Neural-network predictions:

1. Mg2Ta2Ni3O10 in P21: ML-r²SCAN largest atomic moment 1.6 μB
2. CrSi3Al in P-1: ML-r²SCAN elastic constant (C66) 109 GPa